Throughout this document, values are a machine-learned model's estimates of what the named functional would produce, not calculations or measurements. Some random noise has been added.

Going by ML-estimated HSE06, the neutral-pair binding energy for silicon with the H_i defect sitting right next to interstitial Ta should be about 1.61 eV.
For the Sc interstitial and the Pd_Ge substitutional defect side by side in SiGe, ordered as zinc blende (the real alloy is random) (remark: all defects neutral), ML-estimated HSE06 gives the pair binding energy as 2.0 eV.
With ML-estimated HSE06, the total association energy (energy released when the vacancy and all dopants come together, all species neutral) for the SZnV cluster in silicon is 4.3 eV.
Note that the ML-estimated HSE06 cumulative binding energy for the CBeV complex in Si (remark: all defects neutral) is 2.3 eV.
